Q: What does ML-r2SCAN with HSE06 band edges give for an antimony atom occupying a tin lattice site (Sb_{Sn}) in BeSnAs2 (space group I-42d) (growth conditions giving the lowest defect formation energy) (remark: further charges may be stable)?
A: The formation energy at the VBM for charge state 0 is 1.1 eV.

Task: estimate the ML-r2SCAN with HSE06 band edges result for Th on Ca's site in Sr2CaBN3 (space group P4/mmm) (in the growth that favours it most) (remark: further charges may be stable).
Answer: formation energy at the VBM for charge state 0 1.6 eV

Task: estimate the ML-r2SCAN+rVV10 with HSE06 band edges result for an iron atom occupying a magnesium lattice site (Fe_{Mg}) in CdMgO2 (space group Cm) (growth conditions giving the lowest defect formation energy) (remark: further charges may be stable).
Answer: formation energy at the VBM for charge state 0 0.1 eV

Q: What does ML-r2SCAN with HSE06 band edges give for a native fluorine interstitial (F_{i}) in LaSbF8 (space group P2_1/m) (growth conditions giving the lowest defect formation energy) (remark: further charges may be stable)?
A: The formation energy at the VBM for charge state 0 is 1.9 eV.

Task: estimate the ML-r2SCAN with HSE06 band edges result for hydrogen in an interstitial position (H_{i}) in Ag3VS4 (space group P-43m) (growth conditions giving the lowest defect formation energy) (remark: further charges may be stable).
Answer: formation energy at the VBM for charge state 0 1.8 eV

Q: What does ML-r2SCAN with HSE06 band edges give for a selenium atom occupying a phosphorus lattice site (Se_{P}) in trilithium heptaphosphide (space group P2_12_12_1) (growth conditions giving the lowest defect formation energy) (remark: further charges may be stable)?
A: The formation energy at the VBM for charge state 0 is 2.3 eV.

Task: estimate the ML-r2SCAN+rVV10 with HSE06 band edges result for a nitrogen atom occupying a tellurium lattice site (N_{Te}) in LaBi3Te6 (space group P2_1/m) (growth conditions giving the lowest defect formation energy) (remark: further charges may be stable).
Answer: formation energy at the VBM for charge state 0 2.9 eV

Task: estimate the ML-r2SCAN with HSE06 band edges result for a strontium atom occupying a silver lattice site (Sr_{Ag}) in Ag3PSe4 (space group Pmn2_1) (growth conditions giving the lowest defect formation energy) (remark: further charges may be stable).
Answer: formation energy at the VBM for charge state 0 1.9 eV

Task: estimate the ML-r2SCAN with HSE06 band edges result for a fluorine atom occupying a sulfur lattice site (F_{S}) in Hf2N2S (space group P-3m1) (growth conditions giving the lowest defect formation energy) (remark: further charges may be stable).
Answer: formation energy at the VBM for charge state 0 1.2 eV

Task: estimate the ML-r2SCAN with HSE06 band edges result for a chromium atom occupying a selenium lattice site (Cr_{Se}) in silver antimony selenide (space group Cc) (growth conditions giving the lowest defect formation energy) (remark: further charges may be stable).
Answer: formation energy at the VBM for charge state 0 2.2 eV

Q: What does ML-r2SCAN with HSE06 band edges give for a manganese atom occupying an aluminum lattice site (Mn_{Al}) in aluminum oxide (space group Pbcn) (growth conditions giving the lowest defect formation energy) (remark: further charges may be stable)?
A: The formation energy at the VBM for charge state 0 is 0.9 eV.

Task: estimate the ML-r2SCAN with HSE06 band edges result for a selenium atom occupying a nitrogen lattice site (Se_{N}) in Al5C3N (space group P6_3/mmc) (growth conditions giving the lowest defect formation energy) (remark: further charges may be stable).
Answer: formation energy at the VBM for charge state 0 3.2 eV

Task: estimate the ML-r2SCAN+rVV10 with HSE06 band edges result for cadmium on the beryllium site (Cd_{Be}) in Ca2Be2Cd6HgTe11 (space group P2_1) (growth conditions giving the lowest defect formation energy) (remark: further charges may be stable).
Answer: formation energy at the VBM for charge state 0 0.0 eV

Q: What does ML-r2SCAN+rVV10 with HSE06 band edges give for an oxygen atom occupying a phosphorus lattice site (O_{P}) in aluminum phosphide (space group P6_3mc) (growth conditions giving the lowest defect formation energy) (remark: further charges may be stable)?
A: The formation energy at the VBM for charge state 0 is 2.8 eV.

Task: estimate the ML-r2SCAN with HSE06 band edges result for a silicon atom occupying a gallium lattice site (Si_{Ga}) in GaAl4P5 (space group Imm2) (growth conditions giving the lowest defect formation energy) (remark: further charges may be stable).
Answer: formation energy at the VBM for charge state 0 1.0 eV

Q: What does ML-r2SCAN with HSE06 band edges give for calcium on the niobium site (Ca_{Nb}) in Ca4Nb2O9 (space group P2_1/c) (growth conditions giving the lowest defect formation energy) (remark: further charges may be stable)?
A: The formation energy at the VBM for charge state 0 is 3.9 eV.